Output of a DFT surrogate for known or invented materials:

We ran ML-DFT-r2SCAN on LiBiCu₂O₄ [P4/nmm] and found that its predicted band gap is 0.75 eV. When MgZn2Sn6Pt27 [I-4m2] is calculated with ML-DFT-r2SCAN, the predicted band gap is 0.00 eV. We ran ML-r²SCAN+rVV10 on RbAu₃Te₃ [Cmmm] and found that its predicted band gap is 0.00 eV. When ScGd3Sb4O16 [C222] is calculated with ML-DFT-r2SCAN, the predicted band gap is 3.28 eV. We ran ML-r²SCAN+rVV10 on ZrRu₂Te₇ [Pnna] and found that its predicted band gap is 0.07 eV. We ran ML-DFT-r2SCAN on Ba₃Ni₄Si₂ [Pca2₁] and found that its predicted band gap is 0.00 eV. We ran ML-r²SCAN+rVV10 on PbAl₃(NO₂)F₁₂ [R3̄m] and found that its predicted band gap is 3.18 eV. We ran ML-r²SCAN+rVV10 on RbZnInSb2 [P2/m] and found that its predicted band gap is 0.13 eV. We ran ML-r²SCAN+rVV10 on NiN [P-3m1] and found that its predicted band gap is 0.00 eV. When CsMg₃CdSb₃ [Pmm2] is calculated with ML-r²SCAN+rVV10, the predicted band gap is 1.04 eV. We ran ML-DFT-r2SCAN on Po₄Bi₃SbPb₄S₆ [Pnnn] and found that its predicted band gap is 0.49 eV. We ran ML-r²SCAN+rVV10 on AgInGeTe₄ [I4̄] and found that its predicted band gap is 0.88 eV.